Estimates, from a fitted model

# ML-estimated band-gap energy [eV]; ML-estimated Debye temperature [K]; ML-estimated melting point T_m [K]; ML-estimated formation enthalpy [eV/atom]
Si6Se7Cl10 = 3.79 150 414 -1.01
FeLa4SbAsS10 = 1.23 260 1423 -1.61
Ga6S7 = 2.63 260 1267 -1.03
TlKSe2 = 1.70 150 869 -0.75
InAs2S4Cl = 2.12 210 738 -0.45
RbErCdTe3 (Cmcm) = 1.79 140 1308 -1.17
AlAs0.97N0.03 = 2.06 390 1817 -0.59
AgGa5O8 = 3.62 440 1707 -2.02